Machine-learning estimates, not calculations

compound & functional & remark & interfacial work of separation [J m⁻²] \\
\hline
orthorhombic PtSi (100)/trigonal Ta2C (10-10) & estimated r2SCAN+rVV10 & - & 4.72 \\
tetragonal Sn (101)/cubic Fe3Al (110) & estimated r2SCAN+rVV10 & - & 2.43 \\
Al(001) on ZrSiO4(101) (zircon structure) & estimated r2SCAN+rVV10 & this method failed a lab check: a work of adhesion's change between two substrates & 1.39 \\
hexagonal Zr (0001)/cubic SrPd2 (100) & estimated r2SCAN+rVV10 & - & 3.16 \\
cubic Mo (110)/monoclinic Pt3Si (10-1) & estimated r2SCAN+rVV10 & - & 4.24 \\
monoclinic TaTe2 (20-1)/rhombohedral KLaO2 (0001) & estimated r2SCAN+rVV10 & this method failed a lab check: work of separation & 0.43 \\
Im-3m Li(110) on R3m InGaZnO4(11-20) & estimated r2SCAN+rVV10 & this method failed a lab check: work of separation & 2.62 \\
SrO (110)–Ni (111) interface & estimated r2SCAN+rVV10 & this method failed a lab check: a work of adhesion's change between two substrates & 1.68 \\
cubic Cu (110)/monoclinic ZrSe3 (001) & estimated r2SCAN+rVV10 & this method failed a lab check: work of separation & 1.33 \\
cubic CsPbF3 (100)/rhombohedral Ba2PCl (10-14) & estimated r2SCAN+rVV10 & - & 1.02 \\
hexagonal ZrTe (10-10)/tetragonal Cu2CdGeTe4 (001) & estimated r2SCAN+rVV10 & this method failed a lab check: work of separation & 0.36 \\
cubic TmTl (110)/cubic YAg (110) & estimated r2SCAN+rVV10 & - & 2.2 \\
tetragonal Pt2Si (100)/cubic NdTe (100) & estimated r2SCAN+rVV10 & - & 1.85 \\
MoN-terminated MoN (11−20)–Co (0001) interface & estimated r2SCAN+rVV10 & this method has passed no lab check, and failed one on pairs that react & 3.54 \\
CoAl(110) on CoSi(001) (FeSi structure) & estimated r2SCAN+rVV10 & this method has passed no lab check, and failed one on pairs that react & 3.6 \\
rhombohedral NdAlO3 (10-14)/tetragonal Ba2ZrO4 (110) & estimated r2SCAN+rVV10 & - & 1.87 \\
R-3m Y2C(0001) on Fm-3m CoSi2(110) & estimated r2SCAN+rVV10 & - & 3.18 \\
tetragonal Sn (100)/orthorhombic Pt2Ge3 (100) & estimated r2SCAN+rVV10 & - & 2 \\
PbF2 (110)–Bi (0001) interface & estimated r2SCAN+rVV10 & this method failed a lab check: a work of adhesion's change between two substrates & 0.24 \\
BaO-terminated BaTiO3 (001)–Ga (010) interface & estimated r2SCAN+rVV10 & this method failed a lab check: a work of adhesion's change between two substrates & 0.59 \\
orthorhombic PbCl2 (001)/SiC (110) [F-43m] & estimated r2SCAN+rVV10 & - & 0.88 \\
orthorhombic CsO (011)/orthorhombic FeAs2 (010) & estimated r2SCAN+rVV10 & - & 0.4 \\
cubic LaH2 (111)/trigonal BaMg2As2 (0001) & estimated r2SCAN+rVV10 & this method failed a lab check: work of separation & 0.99 \\
CaF2 (110)–Ca (111) interface & estimated r2SCAN+rVV10 & this method failed a lab check: a work of adhesion's change between two substrates & 0.63 \\